Surrogate-model predictions

When O on C's site next to Ti on C's site in 4H-SiC [P63mc] is calculated with ML-estimated HSE06, the binding energy (positive if they attract) (between neutral defects) is 1.31 eV.

We ran surrogate HSE06 on a nearest-neighbor In$_{Ti}$–Li$_{i}$ pair in anatase TiO$_2$ (remark: shallow levels aren't counted) and found that its transition level above valence band (+2/+1) is 0.64 eV.

When diffusion of interstitial Co in Cu$_2$O [Pn$\bar{3}$m, No. 224] (cuprite, 1+ charge state) is calculated with ML-estimated r2SCAN, the migration barrier is 0.64 eV.

When a nearest-neighbor P$_{N}$–Y$_{Ga}$ pair in hexagonal GaN is calculated with ML-estimated HSE06, the binding energy (positive if they attract) (Fermi level at the valence band's top) is 0.24 eV.

When a nearest-neighbor Mg$_{Hf}$–Ta$_{Zr}$ pair in ordered Hf$_{0.5}$Zr$_{0.5}$O$_2$ [Pc, No. 7] (ordered alloy phase) is calculated with ML-estimated HSE06, the binding energy (positive if they attract) (between neutral defects) is 4.01 eV.

We ran estimated HSE06 on Zn on Si's site next to interstitial Li in alpha-quartz SiO2 [P3221] and found that its binding energy (positive if they attract) (Fermi level at the valence band's top) is 0.1 eV.

We ran surrogate HSE06 on a nearest-neighbor Fe$_{Mo}$–Ta$_{Mo}$ pair in 2H-MoS$_2$ [P6$_3$/mmc, No. 194] and found that its binding energy (positive if they attract) (between neutral defects) is -0.11 eV.

When a nearest-neighbor Ca$_{Zr}$–Hf$_{Zr}$ pair in monoclinic ZrO$_2$ [P2$_1$/c, No. 14] is calculated with surrogate HSE06 (remark: shallow levels aren't counted), the transition level above valence band (0/-2) is 1.26 eV.

When a nearest-neighbor As$_{Si}$–Mg$_{Si}$ pair in c-Si is calculated with surrogate HSE06 (remark: shallow levels aren't counted), the transition level above valence band (+1/0) is 0.16 eV.

When vacancy-mediated C diffusion on the O sublattice in BeO [P6$_3$mc, No. 186] (wurtzite, neutral charge state) is calculated with estimated r2SCAN, the migration barrier is 3.08 eV.

When a nearest-neighbor Ca$_{Sn}$–Ta$_{Sn}$ pair in rutile SnO$_2$ is calculated with estimated HSE06 (remark: shallow levels aren't counted), the transition level above valence band (+1/0) is 0.46 eV.

When a nearest-neighbor Si$_{Ga}$–O$_{i}$ pair in InGaZnO$_4$ [P2/m, No. 10] (ordered alloy phase) is calculated with ML-predicted HSE06, the binding energy (positive if they attract) (Si_Ga(+1) + O_i(0) → Si_Ga–O_i(+1)) is 0.21 eV.

We ran estimated HSE06 on a nearest-neighbor Ca$_{Hf}$–Be$_{i}$ pair in monoclinic HfO$_2$ (remark: shallow levels aren't counted) and found that its transition level above valence band (0/-2) is 4.9 eV.

We ran ML-HSE06 on a nearest-neighbor Mg$_{In}$–Na$_{i}$ pair in cubic In$_2$O$_3$ (remark: shallow levels aren't counted) and found that its transition level above valence band (+1/0) is 0.37 eV.

When P on Ge's site next to Se on Ge's site in diamond-cubic Ge [Fd-3m] is calculated with ML-HSE06, the binding energy (positive if they attract) (P_Ge(+1) + Se_Ge(+2) + 2 e⁻ → P_Ge–Se_Ge(+1)) is 0.47 eV.

We ran estimated r2SCAN on diffusion of interstitial Se in Si$_3$N$_4$ [P6$_3$/m, No. 176] (β-phase, neutral charge state) and found that its migration barrier is 0.31 eV.

We ran surrogate HSE06 on a nearest-neighbor B$_{Al}$–O$_{i}$ pair in corundum (Al$_2$O$_3$) (remark: shallow levels aren't counted) and found that its transition level above valence band (+2/+1) is 0.7 eV.

We ran estimated HSE06 on Al on C's site next to interstitial Co in C [Fd-3m] and found that its binding energy (positive if they attract) (between neutral defects) is 4.65 eV.

When Te migration by the interstitial mechanism in MgO [Fm-3m] (rock-salt, charge +2) is calculated with estimated r2SCAN, the migration barrier is 1.22 eV.

When a nearest-neighbor Be$_{i}$–H$_{i}$ pair in zinc-blende ZnS is calculated with estimated HSE06 (remark: shallow levels aren't counted), the transition level above valence band (+3/+1) is 0.76 eV.

We ran ML-HSE06 on a nearest-neighbor W$_{B}$–Be$_{i}$ pair in h-BN [P6$_3$/mmc, No. 194] (remark: shallow levels aren't counted) and found that its transition level below conduction band (+1/0) is 1.21 eV.

We ran ML-r2SCAN on vacancy-mediated vanadium diffusion on the Ti sublattice in TiC [Fm$\bar{3}$m, No. 225] (rock-salt) and found that its migration barrier is 4.99 eV.

We ran ML-estimated HSE06 on K on Zn's site next to a vacancy of Zn in zincite (ZnO) (remark: shallow levels aren't counted) and found that its transition level above valence band (-2/-3) is 1.88 eV.

When Y on Al's site next to Zn on Al's site in wurtzite AlN [P63mc] is calculated with ML-predicted HSE06 (remark: shallow levels aren't counted), the transition level above valence band (0/-1) is 1.02 eV.

When P on Si's site next to Pt on Ge's site in zinc-blende SiGe [F-43m] (an ordered alloy) is calculated with surrogate HSE06, the binding energy (positive if they attract) (between neutral defects) is 1.19 eV.

We ran ML-estimated HSE06 on a nearest-neighbor B$_{W}$–Na$_{W}$ pair in tungstenite (WS$_2$) [P6$_3$/mmc, No. 194] and found that its binding energy (positive if they attract) (B_W(0) + Na_W(-1) → B_W–Na_W(-1)) is 1.62 eV.

When a nearest-neighbor B$_{Ca}$–La$_{Ca}$ pair in cubic CaF$_2$ is calculated with ML-estimated HSE06, the binding energy (positive if they attract) (between neutral defects) is 2.29 eV.

We ran ML-HSE06 on O on P's site next to Sb on In's site in zinc-blende InP [F-43m] and found that its binding energy (positive if they attract) (O_P(0) + Sb_In(+1) + e⁻ → O_P–Sb_In(0)) is 1.29 eV.

When Ba on Ge's site next to Hf on Ge's site in alpha-quartz GeO2 [P3121] is calculated with surrogate HSE06 (remark: shallow levels aren't counted), the transition level above valence band (+2/+1) is 0.84 eV.

When diffusion of interstitial Mn in GaP [F$\bar{4}$3m, No. 216] (zinc-blende, 3+ charge state) is calculated with ML-predicted r2SCAN, the migration barrier is 1.05 eV.

When vacancy-mediated As diffusion on the O sublattice in HfSiO$_4$ [I4$_1$/amd, No. 141] (zircon-type, 1+ charge state) is calculated with surrogate HSE06, the migration barrier is 2.92 eV.

We ran estimated HSE06 on a nearest-neighbor O$_{Si}$–Sc$_{Si}$ pair in Si$_2$N$_2$O [Cmc2$_1$, No. 36] (remark: shallow levels aren't counted) and found that its transition level above valence band (-1/-2) is 4.56 eV.